MnLa₁₂N₂₀ in No. 197 was studied in ML-DFT (r2SCAN), where its plasma frequency ωp equals 1.26 eV.

Within ML-DFT (r2SCAN), AlBi₂IrBa in No. 123 is found to have a plasma frequency ωp of 2.98 eV.